Predictions of a model fitted to DFT (not calculations):

At the ML-r2SCAN, quasi-harmonic to first order level, tetragonal Lu2NiC2 (I4/mmm) shows a mean linear thermal expansion coefficient at 300 K from r2SCAN of 7.1 10⁻⁶/K.